Estimates, from a fitted model

# ML-estimated atomic volume [Å³]
P2Ir4S9 = 18.2
Ge3Y3O10Cl = 13.9
Hf2KAs3O12 = 15.7
Ge₀.₇₅Sn₀.₂₅Ho₂Te₄ = 30
CoIn₂Al₂Ba₅ClO₁₃ = 15.3
Sr2B5H3SI = 16.0
Ta₉Mn₂Ge₈ = 15.9
Bi₂C₃H₁₈I₉O₃ = 19.0
La₂Ni₂Ge₃ = 19.9
TiRbCs₂I₆ = 46
Cr₂SrNa₂O₈ = 14.0
Mo₃Rb₂I₄O₂₀ = 15.9
RuBi₂LiO₆ = 12.6
Al₂C₃N₆ = 11.5
NaOH12N4 = 8.7
Ca₃BH₃O₃F₃ = 11.3